Machine-learning estimates for real and hypothetical materials (not first-principles results).

## SSnSi₂O₈ (I4̄m2)
ML-r2SCAN results
effective hole mass: 1.77 m_e

## non-crystalline B₀.₄₅Si₀.₄₂Ge₀.₁₃Ox
ML-r²SCAN+rVV10 results
remark: a learned potential made the glass
Young's modulus (Y): 39.7 GPa